Crystal & Symmetry & Theory & Remark & Result \\
\hline
Fm-3m PtIn₂(111) deposited on P-6m2 GaSe(0001) & - & ML-r²SCAN+rVV10 with HSE06 band edges & this method failed a lab check & ΦBn 0.36 eV \\
SrAl₄Ga₆O₁₆ & Imm2 & ML-HSE06 hybrid DFT & - & estimated band gap 4.93 eV \\
KH₃F₄(01-15) & R-3c & ML-r2SCAN meta-GGA & - & specific surface energy 0.18 J m⁻² \\
Sr₃SiAs₃ & P-3m1 & ML-HSE06 hybrid DFT & - & high-frequency dielectric constant 7.65 \\
a-S₀.₇₁La₀.₂₉ & - & ML-r²SCAN+rVV10 & a learned potential made the glass & ΔE_form -1.68 eV per atom \\
GeOs₂SiS₄ & P1 & ML-r2SCAN meta-GGA & - & modulus of rigidity 91 GPa \\
TiIrPN & P2/m & ML-r2SCAN meta-GGA & - & estimated band gap 0.00 eV \\
HfSi10Sn5H64 & P-1 & ML-r2SCAN meta-GGA & - & electron effective mass m* 3.0 m_0 \\